Calculated results with some random noise added

approximate HSE06 run on aluminum oxide (Al2O3) (R-3c, no. 167), Au_i diffusion, corundum, q=+1 finished: migration barrier in all three dimensions = 1.52 eV
approximate r²SCAN run on YAG (Y3Al5O12) (Ia-3d, no. 230), As_i diffusion, garnet, q=-1 (remark: In r2SCAN a form with the displaced host atom further from the guest, or the host further rearranged, lies up to 0.4 eV below the lowest compact form; The lowest form's or the saddle's largest moves, in the smaller cell and then in HSE06, add up to over 0.8 Å, so HSE06's value is less sure) finished: migration barrier in all three dimensions = 1.36 eV
approximate r²SCAN run on titanium dioxide (TiO2) (I41/amd, no. 141), Ni_i diffusion, anatase, q=+2, unpaired electrons: 2 finished: migration barrier in all three dimensions = 0.77 eV
approximate r²SCAN run on lanthana (La2O3) (P-3m1, no. 164), K_i diffusion, hexagonal, q=+1 finished: energy barrier for migration within the (0 0 1) plane = 1.24 eV
approximate r²SCAN run on silica (SiO2) (P3221, no. 154), Au_i diffusion, α-quartz, q=+1 finished: Em along [0 0 1] = 1.06 eV
approximate r²SCAN run on ZnSe (F-43m), Ru migration by the interstitial mechanism, zinc-blende, charge 0, unpaired electrons: 2 finished: migration barrier in all three dimensions = 0.83 eV
approximate HSE06 run on boron nitride (BN) (F-43m, no. 216), Co_i diffusion, zinc-blende, q=+1, unpaired electrons: 2 finished: migration barrier in all three dimensions = 1.73 eV
approximate r²SCAN run on SrTiO3 (I4/mcm), Ru migration by the interstitial mechanism, tetragonal, charge +4, unpaired electrons: 2 (remark: The search reached its limit of time before it had tried every likely hop, so a lower path is likelier than usual; The test that the top is a first-order saddle didn't settle) finished: migration barrier in all three dimensions = 0.83 eV